These calculated values have been blurred a little, so none is exact.

Turning to single-layer WSe2 in contact with PtTe2, the approximate r²SCAN+rVV10 unrelaxed work of separation amounts to 0.71 J/m².
The approximate r²SCAN+rVV10 with HSE06 band edges data give the hole barrier from the lower sheet into the upper for WSTe on Mo0.5W0.5Se2 (remark: this method failed a lab check: barrier for holes) as about -0.76 eV.
For W-vacancy-assisted migration of W-site Cr in bcc wolfram (Im-3m, No. 229) (remark: The final single points moved r2SCAN's barrier by +0.25 eV, so it depends on the k-points, or on which electronic state a run finds), the approximate r²SCAN vacancy formation energy is about 3.55 eV.
Within approximate r²SCAN+rVV10, the unrelaxed work of separation for single-layer WS2 in contact with PtTe2 comes to 0.37 J/m².
